crystal  space group  case  functional  remark  result
Zr5Ir2In4  Pbam  -  ML-DFT (r2SCAN)  -  bulk modulus B 123 GPa
body-centered tetragonal indium  -  As as a dilute alloying solute  ML-DFT (r2SCAN)  -  heat of solution ΔH_sol from the pure element 0.44 eV
amorphous Ta58Si24B18 oxide  -  -  ML-DFT (r2SCAN)  a learned potential made the glass  static dielectric constant 10.8
InAlP2S8  P222  -  ML-r2SCAN+rVV10  -  effective mass of electrons 3.8 m0
Pt(100) [Fm-3m]/ZnAs2(010) [P21/c]  -  -  ML-r2SCAN+rVV10 with HSE06 band edges  this method failed a lab check  n-type Schottky barrier 0.49 eV
K4Pu5O12  P-3m1  -  ML-DFT (r2SCAN)  -  formation enthalpy -2.99 eV atom⁻¹
SrAu4Ga4  P3  -  ML-DFT (r2SCAN)  -  bulk modulus B 81 GPa
Ti2CF2 MXene  -  -  ML-r2SCAN+rVV10  -  predicted band gap 0.00 eV
spinel-type ZnAl2O4(001) with a Pb(001) overlayer  -  -  ML-r2SCAN+rVV10 with HSE06 band edges  -  n-type Schottky barrier 2.37 eV
KMgAs  P4/nmm  -  ML-DFT (r2SCAN)  -  average linear thermal expansivity at T = 300 K 20.2 ppm/°C
TiSe contact on AlSb(110)  -  -  ML-r2SCAN with HSE06 band edges  this method failed a lab check  n-type Schottky barrier 1.20 eV
Er3Si5 contact on ZnO(000-1)  -  -  ML-DFT (r2SCAN)  -  specific interfacial energy -4.89 J/m2
K2IBr3F22  P-1  -  ML-DFT (r2SCAN)  -  hole eff. mass 20.8 m0
K8NbCuW3O16  P-421m  V_O defect, at the defect's most favorable μ limit  ML-r2SCAN with HSE06 band edges  further charges may be stable  E_form (EF at midgap) 2.77 eV
C20H12FeN8Pd  P-1  neutral V_C defect, C-rich limit  ML-DFT (r2SCAN)  -  formation energy E_f 0.36 eV
Co2Ba  R-3m  (01-18)-oriented surface  ML-DFT (r2SCAN)  -  work function φ 2.33 eV
NaScP2S6  Pbam  -  ML-DFT (r2SCAN)  -  effective mass of electrons 2.72 m0
amorphous Sb43In9Te48  -  -  ML-DFT (r2SCAN)  a learned potential made the glass  static dielectric constant 41.8
glassy (Ta2O5)0.81(B2O3)0.19  -  -  ML-r2SCAN+rVV10  a learned potential made the glass  per-atom formation energy -2.93 eV atom⁻¹
Al0.5625Ga0.4375As0.0625Sb0.9375/Al0.6875Ga0.3125As0.375P0.625 on Si0.75Ge0.25(001)  -  -  ML-HSE06 + SOC  this method failed a lab check  CBO (Al0.6875Ga0.3125As0.375P0.625 − Al0.5625Ga0.4375As0.0625Sb0.9375) 0.06 eV
RhTaGa2  Cmme  (100)-oriented surface  ML-r2SCAN+rVV10  -  work function φ 4.40 eV
AlAs1−xSbx (x = 0.3125)/InxAl1−xP (x = 0.25) interface grown on GaAs(001)  -  -  ML-HSE06 + SOC  this method failed a lab check  CBO (In0.25Al0.75P − AlAs0.6875Sb0.3125) -0.16 eV
Pd12SnBi3  P4/mmm  -  ML-DFT (r2SCAN)  without LO-TO splitting  highest-frequency Γ mode without LO–TO splitting 188 cm^-1
Ag2SnSiS4  Ama2  -  ML-DFT (r2SCAN)  -  hole eff. mass 0.91 m0
Rh(001) on W2B(101) (CuAl2 structure)  -  -  ML-r2SCAN+rVV10  this method failed a lab check  separation work 5.77 J/m2
Sr(111) on BaF2(111) (fluorite structure)  -  -  ML-r2SCAN+rVV10  this method failed a lab check  separation work 0.44 J/m2
KNa5Ce2I3Br9  P1  -  ML-r2SCAN+U  -  formation enthalpy -1.90 eV atom⁻¹
TaTiSn2O8  Pmm2  V_O defect  ML-r2SCAN with HSE06 band edges  further charges may be stable  (+/0) CTL above the VBM 1.00 eV
NaLi2CrCl3F3  C2/c  -  ML-r2SCAN+rVV10  -  hole eff. mass 7.0 m0
HgCd2SeS2  Cmc21  Na on Cd's site, in the growth that favours it most  ML-r2SCAN+rVV10 with HSE06 band edges  further charges may be stable  E_form (EF at midgap) 0.67 eV
Ag2In2TeS3  C2  -  ML-DFT (r2SCAN)  -  isotopically pure average lattice thermal conductivity at 300 K (r2SCAN, BTE) 0.68 W/(m K)
HfO2(001) (tetragonal zirconia type) with a Tl(0001) overlayer  -  -  ML-r2SCAN+rVV10  this method failed a lab check  separation work 0.43 J/m2